rhombohedral Ba2La3HfSb8Au [R3m] / ML-r2SCAN+rVV10 / unscreened Drude plasma energy 2.95 eV
interface of Ga0.4375Al0.5625P with Al0.75In0.25As on a (001) GaAs substrate / ML-HSE06 with spin–orbit coupling / estimated band gap Eg of Al0.5625Ga0.4375P 1.80 eV
orthorhombic PdNiHf [Amm2] / ML-r2SCAN meta-GGA / D(EF) 0.456 per eV per atom
Mg2La3Si [R-3m] / ML-r2SCAN meta-GGA / optical reflectivity R at 550 nm 58.9 %
orthorhombic MgRb2Cl4 [Pbam], at 300 K / ML-r2SCAN+U / specific-heat-weighted anharmonic phonon linewidth in percent of frequency 6.48
monoclinic CrCu2O5 [C2/m] / ML-r2SCAN+U shifted to the HSE06 gap / refractive-index anisotropy at 589 nm 0.37
Ti3Co5P4 [Pm] / ML-r2SCAN meta-GGA / T_MFA 245 K
orthorhombic AlGa2PtCo [Imm2] / ML-r2SCAN meta-GGA / −ε1/ε2 at 633 nm 0.05
orthorhombic ZnGa2Ag3 [Cmcm] / ML-r2SCAN meta-GGA / D(EF) 0.285 per eV per atom
tetragonal Cu4La3As4O2 [I4/mmm] / ML-r2SCAN meta-GGA / ε2^inter(1.25 eV) 6.4
orthorhombic Ti2Ga2O7 [Imm2], at 300 K / ML-r2SCAN meta-GGA / coherences' conductivity κC as a percentage of total lattice thermal conductivity 9.1
monoclinic Sb4Se3O3 [P21/m] / ML-r2SCAN+rVV10 and r2SCAN / maximum polar-mode LO frequency ωLO 643 cm⁻¹
Co(0001)/MnP-type NiGe(210) stack / ML-r2SCAN+rVV10 (remark: this method failed a lab check) / work of adhesion (capped at twice the metal surface energy) 2.96 J m⁻²
monoclinic Pt5Cu2Fe5Ta8 [C2/m] / ML-r2SCAN meta-GGA / transverse elastic wave velocity vt 2.24 km/s
orthorhombic Sn2PF4Cl [Ama2] / ML-r2SCAN meta-GGA / rate of change of the band gap with pressure -112 meV/GPa
Mg3Cr2Ga4Se2 [Pbcn] / ML-r2SCAN+rVV10 / magnetic moment per atom 0.000 μB/atom
trigonal ordered Cs0.5K1.5IrF6 [P-3m1] / ML-r2SCAN with spin–orbit coupling / r2SCAN gap with SOC 0.62 eV
monoclinic Rb4O3 [P21/m] / ML-r2SCAN+rVV10 and r2SCAN / integrated intensity of the strongest infrared absorption band 427 km/mol
trigonal ordered K0.5Rb0.5PbAs [P3m1] / ML-r2SCAN meta-GGA / electronic band gap at the r2SCAN level without SOC 0.63 eV
tetragonal FeMnSrAs2 [I-4m2] / ML-r2SCAN meta-GGA / real part of the relative permittivity at 633 nm 10.4
PdCuIn4 [I422] / ML-r2SCAN meta-GGA / visible light transmittance of a 10 nm film 19.5 %
tetragonal NpKCsO4 [I4mm] / ML-r2SCAN shifted to the HSE06 gap / Abbe number 23.6
trigonal TlLiSiF6 [P-31c] / ML-r2SCAN shifted to the HSE06 gap / birefringence in the long-wavelength limit 0.0043
trigonal MnMg2BaH8 [P-3m1] / ML-r2SCAN meta-GGA / paramagnetic Curie–Weiss temperature 3 K